Machine-learning estimates, not calculations

estimated HSE06 predicts that Ag on Hf's site next to interstitial F in monoclinic HfO2 (P21/c) has a binding energy (positive if they attract) (Ag_Hf(0) + F_i(0) → Ag_Hf–F_i(0)) of 1.31 eV.

ML-estimated HSE06 predicts that Te at a site normally held by Si and the Cr interstitial side by side in 4H-SiC has a binding energy at E_F = the conduction band's bottom of 0.96 eV.